Approximate values: calculated results with some random noise added.

For the barrier height for electrons going from PtTeSe to PtSTe of a vertical PtSTe/PtTeSe heterostructure of monolayers, approximate r²SCAN+rVV10 with HSE06 band edges yields 0.42 eV.
As for P for Si in plane 1 (site 3, with 3 Ni, 2 Ge and 1 Si as neighbours) at a contact of amorphous Ni0.50(Si,Ge)0.50 on Si0.5Ge0.5, sample 3, the shift in the Schottky barrier for electrons with approximate HSE06 (VASP, unrelaxed) comes out at about 0.0 eV.
For a H interstitial defect neighboring N incorporated on the O sublattice in tetragonal SnO, the pairing energy (positive = bound) for neutral pair from neutral constituents at the approximate HSE level of theory is 2.08 eV.
If approximate r²SCAN (Ansatz, on VASP's structure, force limit: 0.01) is used for the P-doped a-Ti<sub>0.50</sub>Si<sub>0.50</sub>/Si contact (sample 8, dopant on Si site 2 in the film, coordination 2 Ti + 4 Si), the resulting shift in the Schottky barrier for electrons is about -0.19 eV.
